Provenance: each value below was estimated by a machine-learned model emulating the named method, and none was calculated or measured. Some random noise has been added.

With ML-predicted DFT-r2SCAN, the relaxed separation work for rock salt-structured TiN (001) covered first with N at a coverage of 0.58 ML and then with Au (111) (remark: not checked against measurements) is 0.02 J/m².
ML-predicted DFT-r2SCAN puts the relaxed work of adhesion for Os (0001) on Co2Si-structured Ni<sub>2</sub>Si (210) with 8.9 atoms/nm² of S where the two meet (remark: not checked against measurements) at 0.6 J/m².
System: the Rh (111)/lithium niobate-structured LiTaO<sub>3</sub> (10-10) junction incorporating 8.5e14 atoms/cm² of H (remark: this method failed a lab check: a work of adhesion's change between two substrates); functional: ML-predicted r²SCAN+rVV10; film-substrate work of separation (including relaxation, with the impurity remaining on the surface where it is more stable): about 0.7 J/m².
According to ML-predicted r²SCAN+rVV10, the relaxed work of separation (impurity left on the energetically preferred surface) for a layer of Mo (110) on a substrate of C-terminated ζ-Fe2N-structured W<sub>2</sub>C (110) with a sheet density of 1.1e15 H atoms per cm² sandwiched between them (remark: this method has passed no lab check, and failed one on pairs that react) equals 2.69 J/m².
When In (101) on VSi-terminated A15-structured V<sub>3</sub>Si (001) with an amount of B equivalent to 0.25 ML between them (remark: this method has passed no lab check, and failed one on pairs that react) is treated with ML-predicted r²SCAN+rVV10, the relaxed separation work is about 2.1 J/m².
For reference, the ML-predicted DFT-r2SCAN relaxed work of separation (impurity left on the energetically preferred surface) for a layer of In (101) on a substrate of rock salt-structured HfN (001) with F at 13.4 atoms per nm² sandwiched between them (remark: not checked against measurements) is about 0.1 J/m².
The relaxed separation work (lower of the values for leaving the impurity on the film or on the substrate) for an overlayer of Ta (110) on wurtzite-structured GaN (10-10) with Mg at a dose of 3.0e14 cm^-2 at the buried interface (remark: this method failed its lab check), according to ML-predicted r²SCAN+rVV10, is 2.5 J/m².
In this work, the separation energy per unit area (after relaxation, impurity kept on the side that minimizes the energy) for In (101) on HfO<sub>2</sub> (100) (polar orthorhombic hafnia type) with 10.5 atoms/nm² of Ti between them (remark: not checked against measurements) at the ML-predicted DFT-r2SCAN level is about 2.2 J/m².
